Calculated results with some random noise added

The +1 state of mobile interstitial Li in BN (P63/mmc) (hexagonal) was studied in approximate HSE06, where its activation energy for migration (within the (0 0 1) plane) equals 0.59 eV. N on the P sublattice immediately neighbouring Sn occupying one In site in zinc-blende InP (F-43m) was studied in approximate HSE06, where its pair binding energy (N_P(0) + Sn_In(+1) + e⁻ → N_P–Sn_In(0)) equals -0.25 eV. Within approximate HSE06, a complex of a single Ti atom replacing Si and the Ge-on-Si substitution at nearest-neighbour separation in 4H-SiC (P63mc) is found to have a binding energy (positive if they attract) (Ge_Si(0) + Ti_Si(-1) → Ge_Si–Ti_Si(-1)) of -0.22 eV. C replacing a Si atom next to an In atom occupying a Si site in c-Si was studied in approximate HSE06, where its binding energy (positive if they attract) (Fermi level at the valence band's top) equals 0.58 eV. Within approximate HSE06, the 1NN complex of the Al-on-Ge substitution with the Al-on-Ge substitution in rutile GeO2 is found to have a defect-pair binding energy for Al_Ge(0) + Al_Ge(0) → Al_Ge–Al_Ge(0) of 0.19 eV. Within approximate HSE06, a nearest-neighbor pair of a H_i interstitial and a nitrogen atom occupying an oxygen site in cubic Y2O3 (remark: the host may rearrange around N_O–H_i(+5); N_O–H_i(+5) may not be converged) is found to have a E_C − ε(+5/+4) of 5.03 eV. A Ga atom occupying a Ge site next to the Ge vacancy in diamond-cubic Ge was studied in approximate HSE06, where its -2/-3 charge-state transition energy above the VBM equals 0.35 eV. Within approximate HSE06, a single F atom replacing O in the first coordination shell of Mg on the Al sublattice in α-Al2O3 is found to have an energy gain upon F_O(+1) + Mg_Al(0) → F_O–Mg_Al(+1) of 0.5 eV. Within approximate HSE06, N at a site normally held by As paired with an empty Ga lattice site at nearest-neighbour distance in zinc-blende GaAs (remark: v_Ga can rearrange into a lower defect) is found to have a pair binding energy for a Fermi level at mid-gap of 0.41 eV. Within approximate HSE06, the Si_Al-Zn_Al pair in wurtzite AlN (P63mc) is found to have a ε(+1/0) measured down from the conduction band edge of 5.29 eV. Within approximate HSE06, a V_O vacancy next to a H_i interstitial in β-Ga2O3 (remark: the atom fills the vacancy; at or just beyond a band edge in HSE06) is found to have a (+1/-1) level measured from the valence band maximum of 4.19 eV. A vacancy of Si next to a vacancy of Si in zinc-blende SiGe (an ordered alloy) was studied in approximate HSE06 (remark: v_Si–v_Si(-2) can rearrange into a lower defect; v_Si–v_Si can rearrange into a lower defect), where its energy lowering upon pairing, v_Si(-1) + v_Si(-1) → v_Si–v_Si(-2) equals 0.1 eV. Within approximate HSE06, Cl on O's site next to Y on Zr's site in monoclinic ZrO2 (remark: the host may rearrange around Cl_O–Y_Zr(+2)) is found to have a E(+2/0) − E_VBM of 0.59 eV. S on O's site next to Sn on Si's site in α-quartz SiO2 was studied in approximate HSE06, where its energy released by the reaction S_O(0) + Sn_Si(0) → S_O–Sn_Si(0) equals 0.64 eV. Within approximate HSE06, Al substituting for Zn paired with an In_Zn substitution in wurtzite ZnO is found to have a Fermi-level-dependent binding energy at mid-gap of -0.61 eV. Within approximate HSE06, an empty F lattice site in the first coordination shell of a vacancy left by a missing F atom in fluorite CaF2 is found to have a defect-pair binding energy for v_F(-1) + v_F(0) → v_F–v_F(-1) of 0.32 eV.